Rough figures, taken from calculations and perturbed at random

AlN, nearest-neighbor C_{N}–Sc_{Al} pair / approximate DFT-HSE06 / binding energy (positive if they attract) (between neutral defects): 0.33 eV
HfZrO4 [Pc], W on Hf's site next to interstitial O, an ordered alloy / approximate DFT-HSE06 / binding energy (positive if they attract) (between neutral defects): 3.32 eV
Si, nearest-neighbor Sb_{Si}–Te_{Si} pair / approximate DFT-HSE06 / binding energy (positive if they attract) (between neutral defects): 0.41 eV
GaN, nearest-neighbor Be_{Ga}–Mg_{Ga} pair / approximate DFT-HSE06 / binding energy (positive if they attract) (between neutral defects): 0.14 eV
cubic Y₂O₃ [Ia3̄, No. 206], nearest-neighbor F_{O}–V_{O} pair / approximate DFT-HSE06 / binding energy (positive if they attract) (F_O(+1) + v_O(0) → F_O–v_O(+1)): 0.09 eV